# Predictions of a model fitted to DFT for real and hypothetical materials (not calculations)

Formula & Space group & Functional & Remark & Result \\
\hline
Se$_2$C & Fm$\bar{3}$m & ML-r2SCAN meta-GGA & - & lattice contribution to the thermal conductivity at 300 K (directional average, single isotope per element, r2SCAN + BTE) 5 W/m·K \\
amorphous Cr84H12N4 at 2.274 g/cm³ & - & ML-r2SCAN+rVV10 & a learned potential made the glass & formation energy 0.4 eV/atom \\